Compound; Space group; System; Method; Remark; Result
NiIrF6; R-3, No. 148; T = 300 K; ML-r²SCAN+U; -; kL (no isotope scattering) 9.6 W/m-K
Mg–Lu metallic glass (74 at.% Mg and 26 at.% Lu); -; -; ML-r2SCAN; a learned potential made the glass; formation energy E_f 0.03 eV/atom
TaON(11-1)/CuGaS2(110) stack; -; -; ML-r²SCAN+rVV10; this method failed a lab check; work of interfacial separation 0.96 J m⁻²
CsRbSrAuPb3Sn; Pc, No. 7; (010)-oriented surface; ML-r2SCAN; -; specific surface energy 0.27 J m⁻²
AgMnZrS4; P4122, No. 91; -; ML-HSE06; -; predicted E_gap 0.03 eV
Bi2HgO4; C2/m, No. 12; (110)-oriented surface; ML-r²SCAN+U; -; specific surface energy 0.30 J m⁻²
Na3Ca3InSb4; P-4, No. 81; point defect V_In; ML-HSE06; further charges may be stable; transition level ε(0/1-) measured from the VBM 0.30 eV
amorphous SiO2/HfO2 with an oxide layer of 50% Nb and 50% Sc; -; -; ML-r2SCAN; "a learned potential made the glass; this method failed a lab check; the HfO2 is largely crystalline"; Vth change -0.110 V
Pd3V2Se8; Cmcm; interstitial V, in the growth that favours it most; ML-r²SCAN+rVV10 with HSE06 band edges; further charges may be stable; defect formation energy at mid-gap 1.59 eV
Li31HfC48; Cm, No. 8; -; ML-r2SCAN; -; bulk modulus B0 96 GPa
BaNiSb; Pnma; -; ML-r2SCAN; -; predicted E_gap 0.00 eV
Na3LiP2O7; C2221, No. 20; (221)-oriented surface, from the bulk band edges; ML-HSE06; -; valence band maximum below the vacuum level 7.32 eV